formula  space group  case  theory  remark  transition level above valence band (0/-1) [eV]
Bi1 Ca2 O6 V1  Cmc2<sub>1</sub>  Si<sub>V</sub>  ML-HSE06 hybrid DFT  further charges may be stable  0.63
Cu2CdSnTeSe3  Cm  N on Te's site  ML-r²SCAN+rVV10 with HSE06 band edges  further charges may be stable  0.01